Estimates, from a fitted model

Columns: ML-estimated band gap energy [eV]; ML-estimated enthalpy of formation from the elements [eV/atom]
orthorhombic Ba0.3Sr0.7Fe2Se2O (space group Pmmn) = 0.9, -1.36
NdSe4V = 0.9, -1.25
AlBi0.9Ru0.1TeO6 = 2.8, -1.88
K3CeAs2S8 = 2.1, -1.08
Ca0.95Sr0.05O = 6.7, -3.28
ZrO0.12S1.88 = 1.9, -1.87
K2Pd3O2 (space group R-3m) = 1.0, -0.79
LiDyCdSe3 = 2.3, -1.47